At the ML model of a dielectric-dependent hybrid + SOC level, the β-Al<sub>0.25</sub>In<sub>0.25</sub>Ga<sub>1.5</sub>O<sub>3</sub>/β-AlGaO<sub>3</sub> heterojunction, pseudomorphic on β-Al<sub>0.25</sub>In<sub>0.25</sub>Ga<sub>1.5</sub>O<sub>3</sub>(001) (remark: this method failed a lab check) shows a hole barrier from the first layer into the second layer of 0.10 eV.

At the ML model of a dielectric-dependent hybrid + SOC level, the NaTaO<sub>3</sub>/KNbO<sub>3</sub> heterojunction, pseudomorphic on LaGaO<sub>3</sub>(001) (remark: this method failed a lab check) shows a hole barrier from the first layer into the second layer of -0.33 eV.

At the ML model of a dielectric-dependent hybrid + SOC level, the β-Al<sub>1.5</sub>In<sub>0.25</sub>Ga<sub>0.25</sub>O<sub>3</sub>/β-Al<sub>0.25</sub>In<sub>0.25</sub>Ga<sub>1.5</sub>O<sub>3</sub> heterojunction, pseudomorphic on β-Al<sub>0.25</sub>In<sub>0.25</sub>Ga<sub>1.5</sub>O<sub>3</sub>(001) (remark: this method failed a lab check) shows a hole barrier from the first layer into the second layer of -0.29 eV.

At the ML model of a dielectric-dependent hybrid + SOC level, the PbZr<sub>0.25</sub>Ge<sub>0.75</sub>O<sub>3</sub>/BaHf<sub>0.25</sub>Ge<sub>0.75</sub>O<sub>3</sub> heterojunction, pseudomorphic on LaGa<sub>0.25</sub>Sc<sub>0.75</sub>O<sub>3</sub>(001) (remark: this method failed a lab check) shows a hole barrier from the first layer into the second layer of 0.79 eV.

According to an ML model of a dielectric-dependent hybrid + SOC, the β-In<sub>2</sub>O<sub>3</sub>/β-AlGaO<sub>3</sub> heterojunction, pseudomorphic on β-Ga<sub>2</sub>O<sub>3</sub>(001) (remark: this method failed a lab check) has a hole barrier from the first layer into the second layer of 0.51 eV.

At the ML model of a dielectric-dependent hybrid + SOC level, the La<sub>0.5</sub>Y<sub>0.5</sub>Al<sub>0.5</sub>Sc<sub>0.5</sub>O<sub>3</sub>/K<sub>0.5</sub>Na<sub>0.5</sub>NbO<sub>3</sub> heterojunction, pseudomorphic on LaGa<sub>0.5</sub>Y<sub>0.5</sub>O<sub>3</sub>(001) (remark: this method failed a lab check) shows a hole barrier from the first layer into the second layer of -0.26 eV.

According to an ML model of a dielectric-dependent hybrid + SOC, CaHf0.25Sn0.75O3/SrTiO3 on Ba0.5Ca0.5Hf0.5Ti0.5O3(001) (remark: this method failed a lab check) has a hole barrier from the first layer into the second layer of -1.06 eV.

At the ML model of a dielectric-dependent hybrid + SOC level, the β-Al<sub>1.25</sub>In<sub>0.5</sub>Ga<sub>0.25</sub>O<sub>3</sub>/β-Al<sub>1.25</sub>In<sub>0.25</sub>Ga<sub>0.5</sub>O<sub>3</sub> heterojunction, pseudomorphic on β-Ga<sub>2</sub>O<sub>3</sub>(−201) (remark: this method failed a lab check) shows a hole barrier from the first layer into the second layer of 0.24 eV.

According to an ML model of a dielectric-dependent hybrid + SOC, the LaGaO<sub>3</sub>/LaAl<sub>0.75</sub>Y<sub>0.25</sub>O<sub>3</sub> heterojunction, pseudomorphic on NaNbO<sub>3</sub>(001) (remark: this method failed a lab check) has a hole barrier from the first layer into the second layer of -0.07 eV.

At the ML model of a dielectric-dependent hybrid + SOC level, the β-(Al<sub>0.75</sub>Ga<sub>0.25</sub>)<sub>2</sub>O<sub>3</sub>/β-AlGaO<sub>3</sub> heterojunction, pseudomorphic on β-Ga<sub>2</sub>O<sub>3</sub>(010) (remark: this method failed a lab check) shows a hole barrier from the first layer into the second layer of -0.12 eV.

According to an ML model of a dielectric-dependent hybrid + SOC, PbHfO3/SrSnO3 on BaHf0.75Ti0.25O3(001) (remark: this method failed a lab check) has a hole barrier from the first layer into the second layer of 1.33 eV.

According to an ML model of a dielectric-dependent hybrid + SOC, the Na<sub>0.5</sub>Ag<sub>0.5</sub>TaO<sub>3</sub>/BaSn<sub>0.5</sub>Ge<sub>0.5</sub>O<sub>3</sub> heterojunction, pseudomorphic on PrScO<sub>3</sub>(001) (remark: this method failed a lab check) has a hole barrier from the first layer into the second layer of 0.45 eV.